crystal  theory  remark  contact angle (CA) [°]
Sb(0001)/ZnAl₂O₄(001)  ML-r²SCAN+rVV10  this method failed a lab check  82
Pd(001) on TaSi2(0001) (C40 structure)  ML-r²SCAN+rVV10  this method failed a lab check  0
Cd(0001)/Mo₂N(100)  ML-r²SCAN+rVV10  this method failed a lab check  0
Hf(0001)/SrMoO₄(112)  ML-r²SCAN+rVV10  this method failed a lab check  86
In(101)/LaInO₃(001)  ML-r²SCAN+rVV10  this method failed a lab check  26
Al(111) on MgB2(10−11) (aluminium diboride structure)  ML-r²SCAN+rVV10  this method failed a lab check  4
La(001)/C-terminated W₂C(110)  ML-r²SCAN+rVV10  this method failed a lab check  0
Pd(001)/Y₂Si₂O₇(111)  ML-r²SCAN+rVV10  this method failed a lab check  120